Q: What does ML-r2SCAN with HSE06 band edges give for the point defect Zn$_{\mathrm{Ga}}$ in Al$_3$As$_4$Ga (P$\bar{4}$3m, cubic) (defect formation energy minimized over growth conditions) (remark: further charges may be stable)?
A: The E$_{form}$ (E$_F$ at midgap) is -0.06 eV.

Q: What does ML-r2SCAN+rVV10 give for arsenene monolayer/Pb(100)?
A: The unrelaxed work of adhesion is 0.35 J m⁻².

Task: estimate the ML-r²SCAN result for Ge in hcp Co at 500 K.
Answer: Gibbs energy of GB segregation -0.29 eV

Q: What does ML-r2SCAN+rVV10 give for β-AlF$_3$?
A: The E$_f$ is -3.81 eV per atom.